Estimates for ideal, clean interfaces

At the ML-predicted r2SCAN+rVV10 level, P63/mmc Lu(10-10) on Cmcm NbB(010) shows a work of separation of 3.76 J/m².
According to ML-predicted r2SCAN+rVV10, F-43m SiGe(110) on Pbam Bi2Al4O9(010) has a work of separation of 0.96 J/m².